Note: every value here is a machine-learned estimate of the named method's result; none was calculated or measured. Some random noise has been added.

Question: For a layer of CuPd(110) on a substrate of bixbyite-structured In₂O₃(110) with Al at an areal density of 8.3 nm^-2 sandwiched between them (remark: this method failed a lab check: a work of adhesion's change between two substrates), what is the work of separation after relaxation in surrogate r²SCAN+rVV10? Answer: 3.2 J/m².
Result for Zn at a site normally held by Si at the junction of amorphous B₀.₉Hf₀.₁O₁.₅₅ and Si(100) (remark: an idealized interface; a learned potential made the glass), surrogate DFT-r2SCAN level, solute segregation energy (energy with the dopant at its preferred interface site less that with it in the semiconductor): -0.7 eV.
The table lists the surrogate DFT-HSE06 E_bind for neutral pair from neutral constituents (positive = bound) for C on P's site next to interstitial Pt in zinc-blende InP (F-43m) as 0.62 eV.
Surrogate DFT-HSE06 puts the Eb (> 0 is attractive) for neutral defects for the Fe_i-Y_Al complex in corundum (alumina) at 0.7 eV.
Method: surrogate DFT-HSE06; property: E_bind for neutral defects (isolated defects minus complex); structure: the chromium–sulfur complex (CrGe–SGe) in zinc blende Si₀.₅Ge₀.₅ (alloy with ordered site occupancy); value: 2.08 eV.
With the surrogate DFT-r2SCAN functional, the segregation energy (minimum dopant energy over interface sites minus its energy within the semiconductor) for an interface between Cr₃Si (A15) and Si(110) containing S at an interstitial site (remark: an idealized interface) works out to about -3.2 eV.
Note on an interstitial Ti atom attached to a vacancy decorated with three B on adjacent substitutional sites in diamond-cubic germanium (Fd-3m, No. 227): trapping energy (energy released when the neutral cluster binds one more neutral interstitial) with surrogate DFT-HSE06 is about 4.6 eV.
Going by surrogate DFT-r2SCAN, the relaxed work of adhesion for the Cr(110)-on-rutile-structured GeO₂(110) interface carrying 8.4e14 atoms/cm² of O (remark: not checked against measurements) should be about 0.8 J/m².
